Neural-network predictions for real and hypothetical materials (not simulated directly).

According to ML-r²SCAN, Fe36Hf44Zr20 glass (remark: a learned potential made the glass) has a formation energy of 0.05 eV/atom.

According to ML-r²SCAN+rVV10, amorphous 67B2O3–33Al2O3 (mol%) (remark: a learned potential made the glass) has a formation energy of -2.73 eV/atom.

At the ML-r²SCAN+rVV10 level, amorphous Hf0.55Zr0.31Al0.14O0.261N1.113 (remark: a learned potential made the glass) shows a formation energy of -2.06 eV/atom.

At the ML-r²SCAN+rVV10 level, amorphous 59Al2O3–41Na2O (mol%) (remark: a learned potential made the glass) shows a formation energy of -2.87 eV/atom.

At the ML-r²SCAN+rVV10 level, amorphous 54.5SiO2–40.8BaO–4.7P2O5 (mol%) (remark: a learned potential made the glass) shows a formation energy of -3.11 eV/atom.

According to ML-r²SCAN+rVV10, amorphous Sb55Si9Se36 (remark: a learned potential made the glass) has a formation energy of -0.08 eV/atom.

According to ML-r²SCAN+rVV10, amorphous Fe76Ge18Co6 oxide (remark: a learned potential made the glass) has a formation energy of -1.95 eV/atom.

At the ML-r²SCAN+rVV10 level, amorphous Ag80Ga20 oxide (remark: a learned potential made the glass) shows a formation energy of -0.87 eV/atom.

According to ML-r²SCAN, Fe44Ga47Nb9 glass (remark: a learned potential made the glass) has a formation energy of 0.04 eV/atom.

At the ML-r²SCAN level, Fe33Co26Zr27Hf14 glass (remark: a learned potential made the glass) shows a formation energy of -0.03 eV/atom.

According to ML-r²SCAN+rVV10, amorphous 35.7Al2O3–57.1SiO2–7.1P2O5 (mol%) (remark: a learned potential made the glass) has a formation energy of -3.00 eV/atom.

According to ML-r²SCAN+rVV10, amorphous 75ZrO2–15In2O3–10Ga2O3 (mol%) (remark: a learned potential made the glass) has a formation energy of -3.02 eV/atom.